Surrogate-model predictions

When ε-Ni$_3$N (0001) on top of cubic Li$_2$S (111) is calculated with ML-predicted r²SCAN+rVV10 (remark: this method failed a lab check: work of separation), the W$_{sep}$ is 1 J m-2.